Surrogate-model predictions

A La_Hf-Co_i pair in m-HfO2 was studied in ML-predicted HSE06, where its binding energy for La_Hf′ + Co_i^× ⇌ (La_Hf-Co_i)′ (positive if bound) equals 0.33 eV.